Machine-learning estimates, not calculations

Compound & Space group & Case & Functional & Result \\
\hline
α-Al2O3 & - & Ta on Al's site next to interstitial C & surrogate HSE06 & binding energy of the neutral pair 3.88 eV \\
4H-SiC & - & Cu interstitial and P at a site normally held by Si on neighbouring sites & ML-HSE06 & binding energy (positive if they attract) (P_Si(+1) + Cu_i(0) → P_Si–Cu_i(+1)) 0.28 eV \\
germanium & - & complex of an interstitial vanadium atom and a substitutional antimony impurity & ML-predicted HSE06 hybrid DFT & binding energy (positive if they attract) (Sb_Ge(+1) + vanadium_i(+1) → Sb_Ge–vanadium_i(+2)) -0.12 eV \\
HfO2 & Pca21 & Mn atom occupying a Hf site beside Fe in place of one Hf atom & surrogate HSE06 & E_B (neutral) 0.26 eV \\
diamond cubic Si & - & Ag at a site normally held by Si paired with substitutional In on the Si site at nearest-neighbour distance & estimated HSE06 & binding energy (attraction positive) for Ag_Si(0) + In_Si(-1) → Ag_Si–In_Si(-1) 0.87 eV \\
alpha-GaN & - & Be on Ga's site next to interstitial O & ML-HSE06 & binding energy, neutral complex from neutral partners 1.43 eV \\
β-Ga2O3 & - & Ca in place of one Ga atom paired with a Ga vacancy & ML-estimated HSE06 & complex binding energy for total charge +1 1.48 eV \\
α-quartz SiO2 & - & Zn_Si-F_i complex & estimated HSE06 & binding energy (positive if they attract) (Zn_Si(-2) + F_i(-1) → Zn_Si–F_i(-3)) -1.37 eV \\
Hf0.5Zr0.5O2 in hafnia's polar orthorhombic form, with Hf and Zr in alternate (001) planes & - & K on Hf's site next to Mg on Hf's site & ML-predicted HSE06 & binding energy (attraction positive) for K_Hf(+1) + Mg_Hf(0) → K_Hf–Mg_Hf(+1) 1.76 eV \\
zincite (ZnO) & - & substitutional La on the Zn site and Nb on the Zn sublattice side by side & ML-HSE06 & binding energy with the Fermi level at mid-gap -1.02 eV \\